La3Ga4 (space group R-3, no. 148) / ML-r2SCAN / K: 54 GPa
Be (space group P4132), (100) surface / ML-r2SCAN / directionally averaged tensile surface stress: 1.66 N/m
YAl3Te6 (space group P2/m) / ML-r²SCAN+rVV10 / vibrational Helmholtz energy A_vib at 298 K: -40 meV/atom
Mn4NiIrAg2 (space group P-4m2) / ML-r2SCAN / lowest plasmon frequency: 12.1 eV
SrB2Se3S (space group C222, no. 21) / ML-r²SCAN+rVV10 / minimum lattice thermal conductivity: 0.632 W m⁻¹ K⁻¹
Sc5Se6 (space group P-31m, no. 162) / ML-r²SCAN+rVV10 / atomisation energy per atom: 5.34 eV atom⁻¹
SnTi2O6 (space group C2/c) / ML-r2SCAN / hole Fröhlich coupling constant: 3.5
Ti2CdTe2As3P3 (space group Cc) / ML-r²SCAN+rVV10 / volume: 21.9 A^3/atom